Estimated by a model fitted to DFT

[ML-r2SCAN+rVV10] In(110) on top of YAg(110): W_sep = 1.98 J/m2
[ML-r2SCAN+rVV10] AlO2H(100) on top of PbS(110): W_sep = 0.51 J/m2
[ML-r2SCAN+rVV10] 6H SiC(0001)A on top of CaCrO4(110): W_sep = 2.53 J/m2
[ML-r2SCAN+rVV10] P42/mnm Ti2N(110) on I4/mmm Gd2BiO2(101): W_sep = 3.06 J/m2
[ML-r2SCAN+rVV10] V2GaC(0001) on top of Cu3Au(100): W_sep = 4.4 J/m2
[ML-r2SCAN+rVV10] Al(100) on top of K2SO4(001) (remark: this method failed a lab check: work of separation): W_sep = 0.24 J/m2
[ML-r2SCAN+rVV10] Ni3C(01-12) on top of BeO(10-10) (remark: this method failed a lab check: work of separation): W_sep = 1.38 J/m2
[ML-r2SCAN+rVV10] CaTi2O4(001) on top of TaN(10-10) (P-62m): W_sep = 3.07 J/m2
[ML-r2SCAN+rVV10] HfGeO4(001) on top of polar orthorhombic ZrO2(110): W_sep = 2.09 J/m2
[ML-r2SCAN+rVV10] Pb(111) on Ta2C(01−11) (anti-CdI2 structure) (remark: this method has passed no lab check, and failed one on pairs that react): W_sep = 1.84 J/m2
[ML-r2SCAN+rVV10] NaMgF3(101) on top of YTaO4(001): W_sep = 1.63 J/m2
[ML-r2SCAN+rVV10] NbRu(101) on top of CuInO2(01-12) (remark: this method failed a lab check: work of separation): W_sep = 2.41 J/m2
[ML-r2SCAN+rVV10] Co2B(110) on top of BeS(100) (remark: this method failed a lab check: work of separation): W_sep = 2.53 J/m2
[ML-r2SCAN+rVV10] P-3m1 La2O2S(0001) on Fm-3m K2PdCl6(111): W_sep = 0.67 J/m2
[ML-r2SCAN+rVV10] YB2(10-11) on top of KBr(110) (remark: this method failed a lab check: work of separation): W_sep = 0.59 J/m2
[ML-r2SCAN+rVV10] YZn(100) on top of ThTe(111): W_sep = 2.15 J/m2
[ML-r2SCAN+rVV10] I4/mmm La2BiO2(101) on F-43m BN(100) (remark: this method failed a lab check: work of separation): W_sep = 1.7 J/m2
[ML-r2SCAN+rVV10] P4/mmm CoPt(100) on P6422 TaSi2(10-11): W_sep = 4.62 J/m2
[ML-r2SCAN+rVV10] Cu3Au(100) on top of Cs(110): W_sep = 1.01 J/m2
[ML-r2SCAN+rVV10] PtGe(011) on top of AgAuF4(100) (remark: this method failed a lab check: work of separation): W_sep = 1.72 J/m2
[ML-r2SCAN+rVV10] TaN(10-10) (P-6m2) on top of Li2PdO2(001) (remark: this method failed a lab check: work of separation): W_sep = 0.65 J/m2
[ML-r2SCAN+rVV10] C2/m NbAs2(10-1) on Fm-3m KCl(100) (remark: this method failed a lab check: work of separation): W_sep = 0.26 J/m2
[ML-r2SCAN+rVV10] PtTe2(0001) on top of Pt(111): W_sep = 2.03 J/m2
[ML-r2SCAN+rVV10] Mg(10-11) on top of Ir(100): W_sep = 4.37 J/m2